Surrogate-model predictions (not first-principles results)

| Formula | Symmetry | Case | Functional | Remark | Result |
|---|---|---|---|---|---|
| KIn3Cr2O8(OH)6 | R-3m | - | ML-r2SCAN | - | electronic permittivity by r2SCAN 3.15 |
| rhombohedral MgPoB2O6 | R-3 | - | ML-r2SCAN | - | electronic permittivity 3.95 |
| monoclinic Ba(NO2)2·H2O | P21 | - | ML-r2SCAN | - | mean electron effective mass 11.9 electron masses |
| Pb2LuAl3O8 | Pn-3m | (310) surface | ML-r2SCAN | - | ionization potential 5.25 eV |
| hexagonal Eu4SBr6 | P63mc | Eu diffusing interstitially, ion charge: 2, path: the easiest | ML-r2SCAN+rVV10 on a learned potential's paths | - | migration barrier 1.82 eV |
| YAs on AlGaN2(10-10) | - | - | ML-r2SCAN | - | interface energy 1.55 J/m² |
| tetragonal WZnBa2O6 | I4/m | K_Ba defect | ML-HSE06 | further charges may be stable | transition level above valence band (+1/0) 0.53 eV |
| InGaP2(001)/YSe interface | - | - | ML-r2SCAN | - | interface energy -0.22 J/m² |
| triclinic CuHS4 | P1 | - | ML-r2SCAN+rVV10 | - | bulk modulus 23.2 GPa |
| NaHg2InS4 | I-42m | - | ML-HSE06 | - | static dielectric constant 13.1 |
| NaOsOCl4 | Cmm2 | - | ML-r2SCAN, quasi-harmonic to first order | - | mean linear thermal expansion at 300 K by r2SCAN 25.6 10⁻⁶/K |
| single-layer PtS2/Co(10-10) interface | - | - | ML-r2SCAN+rVV10 | - | unrelaxed work of separation 2.06 J/m² |